Surrogate-model predictions

{"compound": "4H-SiC", "system": "Niᵢ-Ca(C) associate", "method": "ML-HSE06", "remark": "shallow levels aren't counted", "(+2/+1) double donor level above the valence band [eV]": 0.82}
{"compound": "theta-Al2O3", "space_group": "C2/m", "system": "Ti on Al's site next to interstitial Co", "method": "surrogate HSE06", "remark": "shallow levels aren't counted", "(+1/0) donor level above the valence band [eV]": 4.74}
{"compound": "monoclinic HfO₂", "system": "Re(Hf)-Li(Hf) associate", "method": "ML-HSE06", "remark": "shallow levels aren't counted", "(+2/0) transition level above the valence band [eV]": 0.97}
{"compound": "beta-Si3N4", "space_group": "P63/m", "system": "P on N's site next to Zr on Si's site", "method": "ML-predicted HSE06", "remark": "shallow levels aren't counted", "(−1/−2) double acceptor level above the valence band [eV]": 4.7}
{"compound": "Si₂N₂O", "space_group": "#36", "system": "V(O)-Sn(Si) associate", "method": "surrogate HSE06", "remark": "shallow levels aren't counted", "acceptor ionization energy (0/−1) [eV]": 4.81}
{"compound": "wurtzite ZnO", "space_group": "P63mc", "system": "Ba on Zn's site next to interstitial F", "method": "surrogate HSE06", "remark": "shallow levels aren't counted", "(+1/0) donor level above the valence band [eV]": 0.14}
{"compound": "bixbyite In₂O₃", "system": "Te(O)-F(O) associate", "method": "ML-predicted HSE06", "remark": "shallow levels aren't counted", "(+7/+5) transition level above the valence band [eV]": 0.38}
{"compound": "α-quartz GeO2", "space_group": "P3121", "system": "Si on O's site next to interstitial Cl", "method": "ML-estimated HSE06", "remark": "shallow levels aren't counted", "(+5/+3) transition level above the valence band [eV]": 0.57}
{"compound": "diamond cubic Si", "system": "Naᵢ-Bi(Si) associate", "method": "estimated HSE06", "remark": "shallow levels aren't counted", "(+2/+1) double donor level above the valence band [eV]": 0.78}
{"compound": "CuAu-I ordered In₀.₅Ga₀.₅As", "space_group": "#115", "system": "V(Ga)-La(In) associate, long-range-ordered alloy", "method": "ML-HSE06", "remark": "shallow levels aren't counted", "(−1/−2) double acceptor level above the valence band [eV]": 0.42}
{"compound": "β-Ga₂O₃", "space_group": "#12", "system": "As(O)-Al(Ga) associate", "method": "ML-estimated HSE06", "remark": "shallow levels aren't counted", "(+1/0) donor level above the valence band [eV]": 2.44}
{"compound": "wurtzite AlN", "system": "Sc(Al)-As(N) associate", "method": "surrogate HSE06", "remark": "shallow levels aren't counted", "(+3/+2) triple donor level above the valence band [eV]": 0.55}